Values estimated by a neural network.

With an ML model of a dielectric-dependent hybrid with spin–orbit coupling, we obtain for the La₀.₅Bi₀.₅Al₀.₂₅Sc₀.₇₅O₃/BaSnO₃ heterojunction grown on PbGeO₃(001) (remark: this method failed a lab check) a valence band lineup (La₀.₅Bi₀.₅Al₀.₂₅Sc₀.₇₅O₃ measured from BaSnO₃) of 1.77 eV. Calculations on Pd at infinite dilution in tungsten with ML-r²SCAN yield a heat of solution ΔH_sol from the pure element of 1.48 eV. With ML-r2SCAN+D3, we obtain for Se₀.₅₃Ge₀.₄₇ glass (remark: a learned potential made the glass) a formation energy per atom of -0.15 eV per atom. Calculations on silicon aluminum oxynitride glass (Al/(Si+Al) = 0.45, N/(N+O) = 0.17) with ML-r²SCAN (remark: a learned potential made the glass) yield a formation energy per atom of -2.62 eV per atom. Calculations on Nb₂Ni (space group C2/m) with ML-r²SCAN yield a Drude plasma frequency of 4.19 eV. Calculations on Cs₄Rb₄LuAu₇Br₄ (space group P3m1) with ML-r²SCAN yield a mh of 1.51 m₀. Calculations on a neutral vacant K site in KPdVO₄ (space group P1̄) (K-rich) with ML-r²SCAN yield a defect formation energy of 4.25 eV. Calculations on Cu at infinite dilution in zirconium (space group P6₃/mmc) with ML-r²SCAN yield a heat of solution ΔH_sol from the pure element of 0.58 eV. With ML-r²SCAN, we obtain for BeAlZn₄Ga (space group C222₁) a Drude plasma frequency of 6.34 eV. Calculations on the (010) surface of K2RbV3Ag6S4O8 (space group Cm) with ML-r²SCAN yield an ionization energy of 5.14 eV. Calculations on one rhodium and one strontium atom with their lattice sites swapped in Sr₂RhAgN (space group P4/mmm) (charge: 0) with ML-r²SCAN yield a defect formation energy E_form of a closely spaced antisite pair of 4.15 eV. Calculations on a Pm substitutional on Ca in CaGeP₂ (space group I4̄2d) (in the growth that favours it most) with ML-r2SCAN with HSE06 band edges (remark: further charges may be stable) yield a formation energy (EF = Eg/2) of 1.20 eV. Calculations on Sc₂GeTeH₂S₃ (space group P2₁/c) with ML-evGW0 yield an estimated energy band gap of 2.24 eV. With ML-r²SCAN, we obtain for Pd₄Cu₃Sb (space group Pmma) a bulk modulus of 164 GPa. Calculations on the PbTiO₃/PbSnO₃ heterojunction grown on BaHf₀.₂₅Ti₀.₇₅O₃(001) with an ML model of a dielectric-dependent hybrid with spin–orbit coupling (remark: this method failed a lab check) yield a valence band lineup (PbTiO₃ measured from PbSnO₃) of 0.57 eV. Calculations on Ba₂Pd₃O₈(100) (space group C2/m) with ML-r²SCAN yield a surface energy γ of 0.73 J/m2. With ML-r2SCAN+rVV10, we obtain for TeP (2L) (remark: this method failed a lab check) a separation work of 0.319 J/m2. With ML-r²SCAN, we obtain for Ba₂Te₅Ge (space group Imm2) an estimated energy band gap of 0.00 eV. With an ML model of the study of a defect (r2SCAN+rVV10, against HSE06's band edges), we obtain for a C interstitial defect in manganese sulfide (space group Cmcm) (remark: further charges may be stable) an energy of formation of the defect with the Fermi energy at the gap centre, in the growth limit that favours it of 3.93 eV. With ML-r²SCAN, we obtain for LaYAgGa (space group Amm2) a direction-averaged coefficient of linear thermal expansion (CLTE) at 300 K of 13.1 ×10⁻⁶ K⁻¹. With an ML model of a dielectric-dependent hybrid with spin–orbit coupling, we obtain for the SrₓPb₁₋ₓTiO₃ (x = 0.5)/SrₓPb₁₋ₓHfO₃ (x = 0.5) heterojunction grown on KTaO₃(001) (remark: this method failed a lab check) a conduction band lineup (Sr₀.₅Pb₀.₅HfO₃ measured from Sr₀.₅Pb₀.₅TiO₃) of 1.06 eV. Calculations on SrSn0.25Ti0.75O3/Ba0.5Sr0.5Hf0.25Ti0.75O3 on BaTi0.25Ge0.75O3(001) with an ML model of a dielectric-dependent hybrid with spin–orbit coupling (remark: this method failed a lab check) yield a valence band lineup (SrSn₀.₂₅Ti₀.₇₅O₃ measured from Ba₀.₅Sr₀.₅Hf₀.₂₅Ti₀.₇₅O₃) of -0.07 eV. With ML-r²SCAN, we obtain for Cr at infinite dilution in niobium a heat of solution ΔH_sol from the pure element of 0.41 eV. With ML-r2SCAN+rVV10, we obtain for monolayer MoSi₂N₄ contacted by Pt(110) an unrelaxed W_sep of 0.72 J/m2. With ML-r²SCAN, we obtain for Ca₂Y₉S₁₂Cl₇ (space group C2/c) (remark: without LO-TO splitting) a top zone-centre optical mode of 350 cm-1. With ML-HSE06 with spin–orbit coupling, we obtain for In0.5Al0.375Ga0.125As/In0.75Al0.25As on GaSb(001) (remark: this method failed a lab check) a valence band lineup (In₀.₅Al₀.₃₇₅Ga₀.₁₂₅As measured from In₀.₇₅Al₀.₂₅As) of 0.02 eV. With ML-r2SCAN+rVV10, we obtain for β-NaFeO2-type MgSiN₂(100) covered by Ag(111) (remark: this method failed a lab check) a work of interfacial separation per unit area of 1.32 J/m2. Calculations on MgTi₂O₂(PO₄)₂ (space group P2₁) with ML-r2SCAN+U yield a CBM effective mass of 8.9 m₀. Calculations on osmium digermanide(110) (space group Fm3̄m) with ML-r²SCAN yield a WF of 4.70 eV. With ML-r²SCAN, we obtain for the (01-12) surface of ScTi8O6 (space group P-3m1) a surface energy γ of 1.57 J/m2. Calculations on Tl₃Mo₂F₁₁ (space group P3̄) with ML-r2SCAN+U yield a mh of 10.3 m₀. With ML-r2SCAN+U, we obtain for Ni2MnPtO6 (space group C2/m) a mh of 2.58 m₀.